FeTe2 (space group Pnnm), Ni on Fe's site by an ML model of the study of a defect (r2SCAN, against HSE06's band edges) (remark: further charges may be stable) => defect formation energy at mid-gap under the most favorable growth conditions 0.37 eV
Y2WO6 (space group P212121), interstitial H by ML-HSE06 (remark: further charges may be stable) => (0/1-) charge transition level above the VBM 4.56 eV
amorphous Nb74Ti22La4 oxide by ML-r2SCAN+rVV10 (remark: a learned potential made the glass) => mass per unit volume 4.32 g/cm^3
trigonal VMo<sub>2</sub> (space group P-3m1), (21-30) facet by ML-r²SCAN => E<sub>surf</sub> 3.24 J/m²
WSeS (space group R3m), Re on W's site, in the growth that favours it most by ML-r2SCAN+rVV10 with HSE06 band edges (remark: further charges may be stable) => formation energy with the Fermi level at midgap 0.81 eV
K2LiYCd4Te7 (space group P-3m1), Cd migration by the vacancy mechanism, charge: 1, path: the easiest by ML-r2SCAN+rVV10 on a learned potential's paths => activation energy for migration 0.89 eV
(Ba,Ra)O<sub>x</sub>-inserted amorphous SiO<sub>2</sub>/HfO<sub>2</sub> (inserted cations: 50% Ba, 50% Ra) by ML-r²SCAN (remark: a learned potential made the glass; this method failed a lab check; the HfO2 is largely crystalline) => change in threshold voltage -1.271 V
Y3RuSn2 (space group Pnma) by ML-r²SCAN => ħω_p 1.80 eV
trigonal Nb<sub>3</sub>SeCl<sub>7</sub> (space group P3m1) by ML-r2SCAN+rVV10 => effective mass of electrons 3.8 m0
tetragonal Ga<sub>6</sub>H<sub>4</sub>MoN<sub>6</sub>O<sub>8</sub>Zn<sub>2</sub> (space group I-42m) by ML-r2SCAN+rVV10 => effective mass of electrons 1.50 m0
tetragonal LaCo<sub>2</sub>GaBi (space group P4/nmm) by ML-r²SCAN => predicted band gap 0.00 eV
Cs3KCu2As2 (space group P4) by ML-HSE06 => predicted band gap 1.77 eV
monoclinic C<sub>8</sub>H<sub>10</sub>O<sub>3</sub> (space group P2<sub>1</sub>) by ML-r2SCAN+rVV10 => formation energy -0.30 eV atom⁻¹
interface of La<sub>0.5</sub>Y<sub>0.5</sub>Sc<sub>0.75</sub>Lu<sub>0.25</sub>O<sub>3</sub> with SrZr<sub>x</sub>Hf<sub>1−x</sub>O<sub>3</sub> (x = 0.5) (substrate: BiScO<sub>3</sub>(001)) by an ML model of a dielectric-dependent hybrid + spin-orbit coupling (remark: this method failed a lab check) => valence band offset (first layer relative to the second layer) 0.74 eV
amorphous Sn67Ti33 oxide by ML-r2SCAN+rVV10 (remark: a learned potential made the glass) => mass per unit volume 5.79 g/cm^3
cubic SrF<sub>2</sub>(111)/C-type Lu<sub>2</sub>O<sub>3</sub>(110) junction by ML-r2SCAN+rVV10 with HSE06 band edges => valence band offset (film relative to the substrate) -3.31 eV